Crystal & Symmetry & Method & Hole mass [m_e] \\
\hline
monoclinic SnBa$_{2}$F$_{8}$ & C2/m & ML-r2SCAN & 9 \\
triclinic AgGa$_{6}$LaCa$_{4}$S$_{15}$ & P-1 & ML-r2SCAN & 3.0 \\
Na2LiIrH6 & P-3m1 & ML-r2SCAN & 15 \\
monoclinic ZnMoO$_{6}$Se & P2$_{1}$ & ML-r2SCAN & 5 \\
tetragonal PtRb$_{2}$I$_{5}$F & I4mm & ML-r2SCAN+rVV10 & 0.8 \\
monoclinic C$_{12}$H$_{16}$Cl$_{2}$O$_{2}$ & P2$_{1}$/c & ML-r2SCAN+rVV10 & 7 \\
monoclinic NpTl$_{5}$O$_{6}$ & C2/m & ML-r2SCAN & 1.0 \\
Mn4HTe2Br3 & P3m1 & ML-r2SCAN+rVV10 & 0.8 \\
rhombohedral Rh$_{3}$LiTl$_{2}$F$_{12}$ & R-3m & ML-r2SCAN & 6 \\
orthorhombic MnCa$_{2}$Cl$_{6}$ & Pnnm & ML-r2SCAN+U+rVV10 & 9 \\
Cs2AgZn2F7 & I4/mmm & ML-r2SCAN & 5 \\
NaLiBe3O4 & I4/m & ML-r2SCAN & 2.8 \\